Formula  Space group  System  Functional  Remark  Result
In0.75Ga0.25As/GaSb on In0.8125Ga0.1875As(001)  -  -  ML-HSE06+SOC  this method failed a lab check  conduction band offset of the second layer with respect to the first layer 0.96 eV
InAl2B28  P1  (001) surface  an ML model of the study of adsorption in HSE06 (starting from r2SCAN's structures)  -  oxygen adsorption energy calculated with the HSE06 hybrid functional -1.49 eV
magnesium nickel germanide (Mg2NiGe)  P6_3/mmc  (0001) surface plane  ML-r²SCAN  -  electron work function 2.68 eV
Nb3As3S10O5  Cc  (010) surface plane, from the bulk band edges  ML-r²SCAN  -  ionization potential 6.38 eV
Al(PO3)2Cl  P2/m  -  ML-r2SCAN+rVV10  -  enthalpy of formation -2.48 eV/atom
calcium lead selenide (Ca3PbSe4)  P6_3/m  -  ML-r2SCAN+rVV10  -  estimated energy band gap 2.06 eV
NiAl (111) [Pm-3m]/Ag2SeO4 (001) [Fddd] interface  -  -  ML-r2SCAN+rVV10 with HSE06 band edges  this method failed a lab check  n-type barrier height 0.22 eV
amorphous Mg10Sb70Se20  -  -  ML-r2SCAN with HSE06's shift  a learned potential made the glass; this method failed a lab check  estimated optical gap E_opt from Tauc extrapolation 0.41 eV
NaInSeS  P-1  vanadium-on-Na substitution  ML-HSE  further charges may be stable  (1+/0) level relative to the valence band maximum 2.23 eV
Ti2C (100) [Fd-3m]/Ge2Sb2Te5 (0001) [P-3m1] interface  -  -  ML-r2SCAN+rVV10 with HSE06 band edges  this method failed a lab check  n-type barrier height -0.01 eV
F-43m GaAs(100) on I-42d CuInSe2(110)  -  -  ML-r2SCAN+rVV10  this method failed a lab check  separation work 1.12 J/m²
Na2Li3Sc6AgO12  P-3m1  -  ML-r2SCAN+rVV10  -  direction-averaged phonon thermal conductivity of the isotopically pure crystal at 300 K from the Boltzmann transport equation with r2SCAN 6.8 W/m·K